Surrogate-model predictions

beta-trisilicon tetranitride (space group P6_3/m), substitutional Sr on the Si site paired with interstitial Fe (Sr_Si–Fe_i) by ML-predicted HSE -> pairing energy (Sr_Si²⁻ + Fe_i⁰ -> (Sr_Si-Fe_i)²⁻, energy cost of separating the pair) 0.61 eV
gallium mononitride, substitutional Cl on the N site paired with substitutional F on the N site (Cl_N–F_N) by ML-HSE -> pairing energy (Cl_N⁰ + F_N⁰ -> (Cl_N-F_N)⁰, energy cost of separating the pair) 0.82 eV
germanium, Ga at a substitutional site paired with interstitial Cr (Ga_Ge–Cr_i) by surrogate HSE -> pairing energy (Fermi energy at mid-gap, energy cost of separating the pair) 0.55 eV
wurtzite beryllium monoxide (space group P6_3mc), substitutional S on the O site paired with interstitial Cl (S_O–Cl_i) by ML-predicted HSE -> pairing energy (S_O⁰ + Cl_i³⁻ -> (S_O-Cl_i)³⁻, energy cost of separating the pair) 1.34 eV
monoclinic hafnium(IV) oxide, substitutional Ca on the Hf site paired with interstitial vanadium by estimated HSE (remark: shallow levels aren't counted) -> E(3+/+) - E_VBM 0.42 eV
InGaZnO4 (space group P2/m), Si on O's site next to a vacancy of In, an ordered alloy by surrogate HSE -> pairing energy (Si_O⁴⁺ + v_In⁻ -> (Si_O-v_In)³⁺, energy cost of separating the pair) 6.91 eV
indium monophosphide, substitutional Nb on the In site paired with a missing P atom (Nb_In–v_P) by ML-predicted HSE (remark: shallow levels aren't counted) -> E(2+/+) - E_VBM 0.39 eV
bixbyite diindium trioxide (space group Ia-3), substitutional W on the In site paired with interstitial N (W_In–N_i) by ML-HSE (remark: shallow levels aren't counted) -> E_CBM - E(4+/2+) 2.03 eV
anatase (titanium(IV) oxide), substitutional Br on the O site paired with interstitial Cl (Br_O–Cl_i) by estimated HSE (remark: shallow levels aren't counted) -> E(4+/2+) - E_VBM 0.95 eV
β-Ga2O3 (space group C2/m), Ca on Ga's site next to a vacancy of Ga by ML-HSE -> pairing energy (Ca_Ga⁻ + v_Ga⁺ -> (Ca_Ga-v_Ga)⁰, energy cost of separating the pair) 0.91 eV
tetragonal hafnium(IV) silicate (space group I4_1/amd), substitutional Ba on the Hf site paired with a missing O atom (Ba_Hf–v_O) by ML-estimated HSE -> pairing energy (Ba_Hf²⁻ + v_O²⁺ -> (Ba_Hf-v_O)⁰, energy cost of separating the pair) 3.01 eV
tetragonal zirconium(IV) silicate (space group I4_1/amd), Ta hopping between interstitial positions, zircon-type, q=+1 by estimated r²SCAN -> migration barrier 0.66 eV
zinc-blende Si0.5Ge0.5, substitutional Cu on the Ge site paired with a missing Ge atom (Cu_Ge–v_Ge), an ordered alloy by estimated HSE -> pairing energy (Cu_Ge²⁻ + v_Ge⁻ -> (Cu_Ge-v_Ge)³⁻, energy cost of separating the pair) 0.61 eV
cubic carbon (space group Fd-3m), F at a substitutional site paired with interstitial F (F_C–F_i) by estimated HSE (remark: shallow levels aren't counted) -> E(−/2−) - E_VBM 4.79 eV
aluminium nitride, substitutional Li on the Al site paired with substitutional Nb on the Al site (Li_Al–Nb_Al) by surrogate HSE -> pairing energy (neutral pair from neutral constituents, energy cost of separating the pair) 6.36 eV
h-BN (space group P63/mmc), Sn on B's site next to interstitial Ni by surrogate HSE -> pairing energy (neutral pair from neutral constituents, energy cost of separating the pair) 1.6 eV
tetragonal tin(II) oxide (space group P4/nmm), Cr hopping between interstitial positions, tetragonal, q=+3 by ML-predicted r²SCAN -> migration barrier 0.99 eV
magnesium monoxide, substitutional C on the O site paired with interstitial Cu (C_O–Cu_i) by ML-predicted HSE -> pairing energy (C_O²⁻ + Cu_i⁺ -> (C_O-Cu_i)⁻, energy cost of separating the pair) 2.44 eV
aluminium arsenide, Cu hopping between interstitial positions, q=0 by estimated r²SCAN -> migration barrier 0.41 eV
molybdenite (moly disulfide) (space group P6_3/mmc), substitutional Ca on the Mo site paired with substitutional Sn on the Mo site (Ca_Mo–Sn_Mo) by estimated HSE -> pairing energy (Ca_Mo⁻ + Sn_Mo⁰ -> (Ca_Mo-Sn_Mo)⁻, energy cost of separating the pair) 0.69 eV
tetragonal strontium titanium trioxide (space group I4/mcm), F hopping between interstitial positions, tetragonal, q=-1 by ML-predicted HSE -> migration barrier 1.01 eV
4H-SiC (space group P63mc), Cd on Si's site next to interstitial Na by surrogate HSE -> pairing energy (Fermi energy at the valence band edge, energy cost of separating the pair) 0.25 eV
alpha-quartz silicon(IV) oxide, missing O atom paired with interstitial Cr (v_O–Cr_i) by estimated HSE (remark: shallow levels aren't counted) -> E_CBM - E(+/0) 3.2 eV
gallium monoarsenide, substitutional B on the Ga site paired with substitutional F on the As site (B_Ga–F_As) by ML-estimated HSE -> pairing energy (Fermi energy at the conduction band edge, energy cost of separating the pair) 0.44 eV
elemental silicon, Pd at a substitutional site paired with a monovacancy (Pd_Si–v_Si) by ML-predicted HSE (remark: shallow levels aren't counted) -> E(−/2−) - E_VBM 0.82 eV
cubic zinc monosulfide (space group F-43m), W hopping between interstitial positions, zinc-blende, q=+1 by estimated r²SCAN -> migration barrier 1.02 eV
cubic calcium difluoride (space group Fm-3m), vacancy-assisted diffusion of substitutional Sn on Ca sites, fluorite-type, q=0 by estimated HSE -> migration barrier 2.48 eV
tungstenite (tungsten(IV) sulfide) (space group P6_3/mmc), substitutional Cl on the S site paired with a missing W atom (Cl_S–v_W) by ML-predicted HSE (remark: shallow levels aren't counted) -> E(0/−) - E_VBM 0.31 eV
baddeleyite (zirconium(IV) oxide), substitutional W on the Zr site paired with interstitial vanadium by ML-predicted HSE -> pairing energy (neutral pair from neutral constituents, energy cost of separating the pair) 0.72 eV
rhombohedral LaAlO3 (space group R-3c), B on Al's site next to O on Al's site by surrogate HSE -> pairing energy (neutral pair from neutral constituents, energy cost of separating the pair) 0.37 eV
C-type scandium sesquioxide, substitutional C on the O site paired with interstitial Co (C_O–Co_i) by surrogate HSE -> pairing energy (neutral pair from neutral constituents, energy cost of separating the pair) 3.28 eV
sapphire (aluminum(III) oxide), substitutional Ge on the Al site paired with substitutional Nb on the Al site (Ge_Al–Nb_Al) by estimated HSE -> pairing energy (Ge_Al⁺ + Nb_Al⁺ -> (Ge_Al-Nb_Al)²⁺, energy cost of separating the pair) -0.32 eV